These calculated values have been blurred a little, so none is exact

approximate DFT-HSE06 run on low quartz (SiO2), interstitial O paired with C incorporated on the Si sublattice finished: association energy for (C_Si–O_i)^+ from C_Si^0 + O_i^+ (positive if bound) = 1.71 eV
approximate DFT-HSE06 run on β-Si3N4 (space group P6_3/m, hexagonal), Si antisite on the N site paired with B incorporated on the Si sublattice (remark: B_Si–Si_N(-2) can rearrange into a lower defect; B_Si–Si_N can rearrange into a lower defect) finished: association energy for (B_Si–Si_N)^2- from B_Si^- + Si_N^- (positive if bound) = 0.15 eV